Estimates for ideal, clean interfaces

Q: What does ML-predicted r²SCAN+rVV10 give for Fm-3m Li2S(110) on P2/c GdTaO4(001)?
A: The ideal work of separation is 0.92 J m⁻².

Task: estimate the ML-predicted r²SCAN+rVV10 result for Pm-3m TmTl (111) on top of P6$_{3}$/mmc NbSe$_{2}$ (0001).
Answer: ideal work of separation 1.94 J m⁻²